Estimates, from a fitted model

# ML-estimated melting point [K]; ML-estimated bulk modulus B [GPa]
FePt2F7 880 52
AsP₂Cl₃O₄ 420 12.2